{"formula": "Cu₃W on a HfO₂ substrate", "xc": "ML-DFT (r2SCAN)", "remark": "a learned potential made the glass; this method failed a lab check", "gate electrode EWF [eV]": 3.96}
{"formula": "HfTiRh2Bi2", "sg": "Pm", "case": "temperature: 300", "xc": "ML-DFT (r2SCAN)", "isotopically pure average lattice thermal conductivity at 300 K (r2SCAN, BTE) [W/m-K]": 8.3}
{"formula": "a-Co₀.₄₉Ni₀.₁₇Si₀.₀₉B₀.₂₅", "xc": "ML-DFT (r2SCAN)", "remark": "a learned potential made the glass", "mass per unit volume [g/cm^3]": 7.76}
{"formula": "CaMn₄O₈", "sg": "P4₂/m, tetragonal", "xc": "ML-r²SCAN+U", "mean linear CTE at 300 K [ppm/°C]": 7.3}
{"formula": "a-SiO₂/a-HfO₂ interface with Mo–B oxide interlayer (cation ratio 75:25)", "xc": "ML-DFT (r2SCAN)", "remark": "a learned potential made the glass; this method failed a lab check; the HfO2 is largely crystalline", "Vt shift [V]": -0.229}
{"formula": "TiIrIn", "sg": "C2/m, monoclinic", "xc": "ML-DFT (r2SCAN)", "estimated electronic band gap [eV]": 0.00}
{"formula": "LiCeTlS₃", "sg": "P2₁/m, monoclinic", "xc": "ML-DFT (r2SCAN)", "electron band mass [m_0]": 36}
{"formula": "non-crystalline Ge₀.₃₉Te₀.₄₈Se₀.₁₃", "xc": "ML-r²SCAN+rVV10", "remark": "a learned potential made the glass", "formation energy per atom (E_form) [eV per atom]": 0.01}
{"formula": "In₀.₃₁₂₅Ga₀.₆₈₇₅As₀.₇₅P₀.₂₅/GaAs heterostructure, coherently strained to (001)-oriented GaAs", "xc": "ML-HSE06 + spin-orbit coupling", "remark": "this method failed a lab check", "VBO (In₀.₃₁₂₅Ga₀.₆₈₇₅As₀.₇₅P₀.₂₅ − GaAs) [eV]": 0.00}
{"formula": "Pt₄KTe₄Br₃", "sg": "P3̄m1, trigonal", "xc": "ML-r²SCAN+rVV10", "formation energy [eV per atom]": -0.62}
{"formula": "Ca₂Lu₃N₄", "sg": "P3̄m1, trigonal", "xc": "ML-DFT (r2SCAN)", "shear modulus [GPa]": 42.6}
{"formula": "a-W₀.₆₄B₀.₃₆ (mass density 2.216 g cm⁻³)", "xc": "ML-r²SCAN+rVV10", "remark": "a learned potential made the glass", "formation energy per atom (E_form) [eV per atom]": 0.21}
{"formula": "Ge₉Te₄S₁₆", "sg": "I4̄, tetragonal", "case": "(100) face", "xc": "ML-DFT (r2SCAN)", "VBM depth below vacuum [eV]": 5.84}
{"formula": "V₄MoN₄", "sg": "I4/m, tetragonal", "case": "(001) face", "xc": "ML-DFT (r2SCAN)", "surface formation energy [J/m2]": 1.60}
{"formula": "non-crystalline Ga₀.₀₉Si₀.₁₂Te₀.₁₁S₀.₆₈", "xc": "ML-hybrid DFT (HSE06)", "remark": "a learned potential made the glass", "estimated band gap Eg excluding band-tail states [eV]": 2.12}
{"formula": "PuS2", "sg": "C2/c", "case": "(51-1) surface", "xc": "ML-r²SCAN+rVV10", "VBM depth below vacuum [eV]": 5.71}
{"formula": "RbK₄At₅", "sg": "Immm, orthorhombic", "xc": "ML-r²SCAN+rVV10", "formation energy [eV per atom]": -1.49}
{"formula": "LaZnSbO", "sg": "P4/nmm, tetragonal", "xc": "ML-DFT (r2SCAN)", "remark": "without LO-TO splitting", "highest-frequency Γ mode without LO–TO splitting [cm⁻¹]": 404}
{"formula": "TiCoSn", "sg": "P6̄2m, hexagonal", "xc": "ML-DFT (r2SCAN)", "plasma frequency ωp [eV]": 1.51}
{"formula": "Ti3BeB5", "sg": "P2221", "xc": "ML-DFT (r2SCAN)", "plasma frequency ωp [eV]": 4.27}
{"formula": "BaZn(SeO4)2", "sg": "P1", "case": "at 300 K", "xc": "ML-DFT (r2SCAN)", "κL (isotopically pure) [W/m-K]": 1.07}
{"formula": "Zn12InP7S32", "sg": "P-4", "xc": "ML-r²SCAN and r²SCAN+rVV10", "low-frequency dielectric constant": 8.4}
{"formula": "MgS₁₋ₓSeₓ (x = 0.125)/Zn₀.₈₁₂₅Cd₀.₁₈₇₅S₀.₁₈₇₅Se₀.₈₁₂₅ heterostructure, coherently strained to (001)-oriented Ge", "xc": "ML-HSE06 + spin-orbit coupling", "remark": "this method failed a lab check", "CBO (Zn₀.₈₁₂₅Cd₀.₁₈₇₅S₀.₁₈₇₅Se₀.₈₁₂₅ − MgS₀.₈₇₅Se₀.₁₂₅) [eV]": -0.72}
{"formula": "Fm-3m Al(111) on R-3c AlF3(01-12)", "xc": "ML-r²SCAN+rVV10 with HSE06 band edges", "remark": "this method failed a lab check", "φBn [eV]": 1.98}